According to ML-r2SCAN, Ga3 Li3 Se12 Si4 (space group No. 2) (at 300 kelvin) has a tunnelling percent of conductivity of 17.3.

According to ML-r2SCAN, Nb4 Sn2 Ta5 (space group No. 31) has a unscreened plasma energy of free electrons of 3.02 eV.